* Sr3Al12Cu27Sn4Rh2 (space group Pm): ML-DFT-r2SCAN largest local spin moment inside an integration sphere 0.33 Bohr magnetons